{"compound": "Ca8NiIn2", "space_group": "C2/m", "method": "ML-r2SCAN", "g(E_F) [per eV per atom]": 0.680}
{"compound": "Mg5Ta5Fe2 intermetallic", "space_group": "C2/m", "method": "ML-r2SCAN", "−ε′/ε″ (633 nm)": 0.12}
{"compound": "Cs2 Ge3 Lu3 Se9 Tl1", "space_group": "C2/m", "method": "ML-r2SCAN+rVV10 and r2SCAN", "electron polaron effective mass [m_0]": 0.78}
{"compound": "LaSmTa2O8 (lanthanum samarium tantalum oxide)", "space_group": "C2", "method": "ML-r2SCAN", "ionic dielectric constant ε_ion": 15.7}